At the ML-r2SCAN level, amorphous 88.8SiO2–7Al2O3–4.3TiO2 (mol%) (remark: a learned potential made the glass) shows a predicted bandgap with tail states of 3.70 eV.
At the ML-HSE06 level, amorphous S58La34Ti8 oxide (remark: a learned potential made the glass) shows a predicted bandgap with tail states of 4.77 eV.
At the ML-r2SCAN level, amorphous Si80Al20 oxynitride with 21% N (remark: a learned potential made the glass) shows a predicted bandgap with tail states of 4.03 eV.
According to ML-r2SCAN, amorphous Si75Mg25 oxide (remark: a learned potential made the glass) has a predicted bandgap with tail states of 4.46 eV.
At the ML-r2SCAN+D3 level, amorphous Ga15Sb8Si77 (remark: a learned potential made the glass) shows a predicted bandgap without tail states of 1.64 eV.
According to ML-r2SCAN, amorphous Si0.6Ta0.35Ti0.05O1.894N0.187 (remark: a learned potential made the glass) has a predicted bandgap with tail states of 2.93 eV.
According to ML-HSE06, amorphous As66Te34 (remark: a learned potential made the glass) has a predicted bandgap without tail states of 1.41 eV.
At the ML-r2SCAN level, amorphous Ti92La8 oxide (remark: a learned potential made the glass) shows a predicted bandgap with tail states of 2.78 eV.
According to ML-HSE06, amorphous Si0.78La0.15Y0.07O0.985N0.604 (remark: a learned potential made the glass) has a predicted bandgap with tail states of 4.42 eV.
At the ML-r2SCAN level, amorphous Si0.68Ta0.21Al0.11O1.068N0.655 (remark: a learned potential made the glass) shows a predicted bandgap with tail states of 2.46 eV.
According to ML-HSE06, amorphous 89SiO2-11TiO2 (mol%) (remark: a learned potential made the glass) has a predicted bandgap with tail states of 5.42 eV.
According to ML-HSE06, amorphous Si69La17Sr8Y6 oxide (remark: a learned potential made the glass) has a predicted bandgap with tail states of 5.75 eV.
At the ML-r2SCAN level, amorphous Sc49Si30Ti21 oxide (remark: a learned potential made the glass) shows a predicted bandgap with tail states of 3.34 eV.
At the ML-HSE06 level, amorphous As30Sb20Ge38Se12 (remark: a learned potential made the glass) shows a predicted bandgap without tail states of 1.40 eV.
At the ML-HSE06 level, amorphous 64.9SiO2–31.1Al2O3–4.1La2O3 (mol%) (remark: a learned potential made the glass) shows a predicted bandgap with tail states of 5.61 eV.
According to ML-HSE06, amorphous Si0.35La0.36Sr0.29O1.113N0.278 (remark: a learned potential made the glass) has a predicted bandgap with tail states of 3.86 eV.